Estimated by a model fitted to DFT

Calculations on the Pd_C-V_Si pair in 3C-SiC with estimated HSE06 (remark: shallow levels aren't counted) yield a transition level below conduction band (0/-1) of 0.71 eV.